Surrogate-model predictions

| compound | symmetry | case | theory | remark | result |
|---|---|---|---|---|---|
| hexagonal La2O3 | P-3m1 | La_O-P_La pair | ML-predicted HSE06 | - | binding energy for all-neutral constituents 2.75 eV |
| SiC | - | Y on the Si site paired with a Si vacancy [0], 3C | ML-r2SCAN | - | kinetic barrier to long-range diffusion 5.47 eV |
| α-quartz SiO2 | - | Fe at a site normally held by Si as a nearest neighbour of the Ge_Si substitutional defect | ML-HSE06 | - | binding energy at E_F = mid-gap 0.01 eV |
| HfO₂ | P2₁/c | interstitial vanadium diffusion, monoclinic, charge state +3 | ML-r²SCAN | - | migration barrier 2.51 eV |
| Si3N4 | P63/m | interstitial Fe atoms, q = +3, β-phase | estimated HSE06 | - | long-range migration barrier 0.38 eV |
| HfZrO4 | Pc | complex of Ba at a Hf site and a W_Hf substitution, an ordered alloy | ML-predicted HSE06 | shallow levels aren't counted | transition level below conduction band (+2/0) 4.43 eV |
| bulk 2H-MoS2 | - | 1NN complex of Zn at a site normally held by Mo with substitutional As on the Mo site | surrogate HSE06 | - | binding energy (positive if they attract) (Fermi level at the conduction band's bottom) -0.66 eV |
| corundum (Al2O3) | - | Sc_Al-F_i complex | ML-HSE06 | - | energy lowering upon pairing, Sc_Al(0) + F_i(-1) → Sc_Al–F_i(-1) 0.67 eV |
| wurtzite AlN | - | complex of a Ba_Al substitution and substitutional Te on the N sublattice | ML-HSE06 | - | binding energy of the neutral pair 4.89 eV |
| diamond cubic Si | Fd-3m | Pd occupying one Si site paired with Au substituting for Si at nearest-neighbour distance | estimated HSE06 | - | binding energy (positive if they attract) (between neutral defects) 1.51 eV |
| sinoite (Si2N2O) | - | C_N-La_Si pair | ML-estimated HSE06 | - | binding energy of the +1 complex 0.93 eV |
| CaF2 | - | Sn interstitial, q = +2, fluorite-type | ML-predicted r2SCAN | - | migration barrier 1.85 eV |
| zinc-blende AlAs | - | missing As atom beside Na substituting for Al | estimated HSE06 | shallow levels aren't counted | transition level above valence band (-1/-2) 1.95 eV |
| wurtzite BeO | P63mc | F in place of one O atom paired with substitutional N on the O sublattice | ML-predicted HSE06 | shallow levels aren't counted | location of ε(0/-2) above the valence band edge 8.44 eV |
| InGaZnO4 | P2/m | S substituting for O and the V_In defect on neighbouring sites, an ordered alloy | ML-HSE06 | - | binding energy (positive if they attract) (S_O(0) + v_In(0) → S_O–v_In(0)) 3.71 eV |
| zinc-blende GaAs | - | As on Ga's site next to Sn on Ga's site | estimated HSE06 | shallow levels aren't counted | transition level above valence band (+2/+1) 0.49 eV |
| ZnSe | F-43m | Ge_int(+4), zinc-blende | surrogate r2SCAN | - | activation energy for migration 1.66 eV |
| wurtzite GaN | - | nearest-neighbour configuration of one Be atom in place of a host Ga atom and Sr substituting for Ga | ML-predicted HSE06 | shallow levels aren't counted | transition level below conduction band (-1/-2) 1.62 eV |
| anatase TiO2 | - | Zn_Ti–V_Ti complex carrying total charge -6 | ML-estimated r2SCAN | - | energy barrier for diffusion (excluding formation) 2.04 eV |
| monoclinic ZrO2 | - | nearest-neighbor pair of a N atom occupying an O site and an In_Zr substitution | ML-estimated HSE06 | - | binding energy (positive if they attract) (In_Zr(-1) + N_O(+2) → In_Zr–N_O(+1)) 0.83 eV |
| CuAu-I ordered InGaAs2 | - | Ti on Ga's site next to a vacancy of In, an ordered alloy | ML-estimated HSE06 | - | charge-conserving binding energy for Ti_Ga(+1) + v_In(-2) + e⁻ → Ti_Ga–v_In(-2) 0.78 eV |
| rock-salt MgO | - | interstitial Fe atoms [+3] | estimated HSE06 | - | rate-limiting migration barrier 0.94 eV |
| 2H-WSe2 | P63/mmc | Ni on W's site next to O on Se's site | ML-estimated HSE06 | - | defect-pair binding energy for Ni_W(-1) + O_Se(0) → Ni_W–O_Se(-1) 0.18 eV |
| YF3 | Pnma | Pt in interstitial configuration in the +2 charge state, orthorhombic | ML-estimated HSE06 | - | long-range migration barrier 2.01 eV |
| bixbyite In2O3 | - | vacancy of In next to interstitial Mn | ML-estimated HSE06 | - | binding energy of the neutral pair 4.84 eV |
| rutile GeO2 | - | Si on Ge's site next to Te on O's site | ML-predicted HSE06 | - | defect-pair binding energy for Si_Ge(0) + Te_O(+1) → Si_Ge–Te_O(+1) 0.19 eV |
| β-Ga2O3 | - | extra Na atom between lattice sites in the first coordination shell of the F-on-O substitution | ML-HSE06 | - | binding energy (Fermi level at the host's own trapped hole's level) -0.38 eV |